These calculated values have been blurred a little, so none is exact

Compound	Case	Theory	Ε(+1/-1) − E_V [eV]
monoclinic HfO2	N at an interstitial site paired with the Si-on-Hf substitution at nearest-neighbour distance	approximate HSE06	2.91